# A fitted model's guesses for possibly hypothetical materials (not first-principles results)

With ML-r2SCAN, we obtain for Ba4InBiS7 in R3m a shear modulus of 22 GPa.
With ML-r2SCAN, we obtain for Sr8CrSi3Sn3PN16 in Pmn21 a static permittivity of 15.
Calculations on monolayer PtTe2 on VS2 with ML-r2SCAN+rVV10 yield a unrelaxed work of separation of 0.3 J/m².
With an ML model of a learned potential, we obtain for a-Ga0.06Ge0.19Sb0.43Te0.27S0.05 a density of 5.6 g/cm³.